# Surrogate-model predictions for materials that may not exist

At the ML-r2SCAN+rVV10 level, the (210) surface of Pb2InGaTe5 (Pna21) shows a surface energy of 0.36 J/m2. At the ML-r2SCAN+rVV10 level, the (201) surface of Li3TiPd4Cd4Sn4 (P4/mmm) shows a surface energy of 1.08 J/m2. According to ML-r2SCAN with HSE06 band edges, a Rh2Ge/SiGe(100) Schottky contact (remark: this method failed a lab check) has an electron barrier of 0.78 eV. According to ML-r2SCAN, quasi-harmonic to first order, Ti3Ge2C2 (R-3m) has a mean linear thermal expansion at 300 K by r2SCAN of 9.1 10⁻⁶/K. At the ML-r2SCAN+rVV10 level, orthorhombic AgRbSe4 (P2_12_12_1) (remark: without LO-TO splitting) shows a top optical phonon of 244 cm-1. According to an ML model of a dielectric-dependent hybrid+SOC, the Ba0.5Sr0.5ZrO3/SrZrO3 heterojunction (substrate: SrHf0.75Ti0.25O3(001)) (remark: this method failed a lab check) has an electron barrier from the first layer into the second of 0.33 eV. According to ML-r2SCAN, quasi-harmonic to first order, tetragonal EuSrF4 (I4_1/amd) has a mean linear thermal expansion at 300 K by r2SCAN of 18.8 10⁻⁶/K. According to ML-r2SCAN+rVV10, Pb(001) on a NbSi2(11−21) (C40 structure) substrate (remark: this method failed a lab check) has a work of separation of 1.36 J/m². At the ML-DFT (r2SCAN) level, the (100) face of orthorhombic IrSc3C4 (Immm) shows a surface energy of 2.27 J/m2. At the ML-DFT (r2SCAN) level, orthorhombic CuSrSi2 (Cmcm) shows a plasma frequency of 4.59 eV. According to ML-DFT (r2SCAN), Nb10ZnGeCl20O9F7 (P1) has a hole mass of 29.9 m_e. According to ML-r2SCAN+rVV10 with HSE06 band edges, C15 ZrW2(110)/orthorhombic P2O5(100) (remark: this method failed a lab check) has an electron barrier of 1.17 eV. According to ML-DFT (r2SCAN), orthorhombic PdRhY2 (Pmc2_1) has a bulk modulus of 97 GPa. At the ML-r2SCAN+rVV10 level, amorphous Ni64Ga29W7 oxide (remark: a learned potential made the glass) shows a formation energy of -1.77 eV/atom. At the ML-DFT (r2SCAN) level, trigonal Mg2CaBaGe2 (P-3m1) shows a shear modulus of 30.1 GPa. At the ML-r2SCAN+rVV10 with HSE06 band edges level, a scandium self-interstitial in monoclinic Sc2Ba3N4 (C2/c) (under the most favorable growth conditions for the defect) (remark: further charges may be stable) shows a formation energy with Fermi level in mid gap of 2.06 eV. According to ML-DFT (r2SCAN), amorphous SiO2/HfO2 with a mixed-oxide dipole layer (50% Rb, 50% Ge) (remark: a learned potential made the glass; this method failed a lab check; the HfO2 is largely crystalline) has a threshold shift of -1.126 V. According to ML-DFT (r2SCAN), rhombohedral BaCaZr8V12O48 (R-3m) has a predicted band gap of 3.32 eV. According to ML-hybrid DFT (HSE06), monoclinic BeTeO4 (P2_1/m) has an electronic permittivity of 3.47. At the ML-r2SCAN+rVV10 level, melt-quenched amorphous Si0.7Bi0.11P0.11Nb0.08O2.04 (remark: a learned potential made the glass) shows a Young's modulus of 57 GPa. According to ML-r2SCAN+rVV10, monolayer ZrS2 on TiN(100) has a unrelaxed work of separation of 1.13 J/m². According to ML-RPBE, the (100) face of cubic CrTlS2 (Fd-3m) has an adsorption energy of OH by RPBE of 0.50 eV. According to ML-DFT (r2SCAN), hexagonal AlIr3Mg2 (P6_3/mmc) has an energy of formation of -0.51 eV/atom. According to ML-DFT (r2SCAN), Ti2VGe3 (Cmmm) has a predicted band gap of 0.00 eV.